A fitted model's guesses (not first-principles results):

Hg$_{2}$AsTeTa$_{4}$ (space group P1, No. 1) was studied in ML-r2SCAN+rVV10, where its cohesive energy with spin-orbit coupling equals 5.0 eV/atom.
Within ML-r2SCAN+rVV10, Al$_{2}$TeSeCl$_{2}$ (space group Cm, No. 8) is found to have an elastic constant (C11) of 42 GPa.
Within ML-r2SCAN+rVV10, GeCrSe$_{4}$ (space group P2/m, No. 10) is found to have a bulk over shear modulus of 2.5.
Within ML-DFT (r2SCAN), Mg$_{3}$RhLa (space group I4mm, No. 107) is found to have a Young's modulus of 53 GPa.
Li2SiTe2Se (space group P21/c) was studied in ML-DFT (r2SCAN), where its hole polaron mass equals 1.2 m_e.
Cd$_{4}$TeSe$_{3}$ (space group P$\bar{4}$3m, No. 215) was studied in ML-DFT (r2SCAN), where its density equals 5.6 g/cm³.
Ca$_{3}$H$_{5}$Br (space group Cmcm, No. 63) was studied in ML-DFT (r2SCAN), where its electron mass (along c) equals 0.6 m_e.
Sn$_{3}$CdTe$_{7}$ (space group P2, No. 3) was studied in ML-r2SCAN+rVV10, where its cohesive energy equals 2.8 eV/atom.
Within ML-r2SCAN+rVV10, GePbS (space group P222$_{1}$, No. 17) is found to have a predicted least direct gap of 0.9 eV.
Within ML-r2SCAN+rVV10, Ta$_{2}$Tb$_{15}$Te$_{17}$ (space group I4/m, No. 87) is found to have an interband ε2 (5 eV) of 10.
Within ML-r2SCAN+rVV10, BiNaPO$_{x}$ glass (Bi:Na:P = 65:23:12) (remark: a learned potential made the glass) is found to have a mean coordination of the cations of 4.8.
Within ML-r2SCAN+rVV10 shifted to the HSE06 gap, ScAc$_{2}$S$_{4}$Br (space group C2/m, No. 12) is found to have a refractive index at 589 nm of 2.5.